Surrogate-model predictions

[ML-estimated HSE06] SiGe, ordered as zinc blende (the real alloy is random), C_Si-N_i complex (remark: shallow levels aren't counted): 0/-1 charge-state transition energy above the VBM = 0.62 eV